Rough figures, taken from calculations and perturbed at random

formula	case	theory	remark	result
anatase TiO2	Mg_Ti substitution next to substitutional N on the O sublattice	approximate HSE06	Mg_Ti–N_O(+5) has rearranged away from the named sites; Mg_Ti–N_O(+5) may not be converged	+5/+2 charge-state transition energy above the VBM 2.24 eV
monoclinic ZrO2	N-on-O substitution in the first coordination shell of La on the Zr sublattice	approximate HSE06	-	ε(+1/0) − E_V 2.41 eV
silicon	Cu_i defect with the Sn_Si substitutional defect as its nearest neighbour	approximate HSE06	-	neutral binding energy -0.37 eV
beta-Si3N4	one C atom in place of a host N atom adjacent to the Mg_Si substitutional defect	approximate HSE06	C_N–Mg_Si can rearrange into a lower defect	stabilization energy of the pair in C_N(+1) + Mg_Si(0) + h⁺ → C_N–Mg_Si(+2) 1.74 eV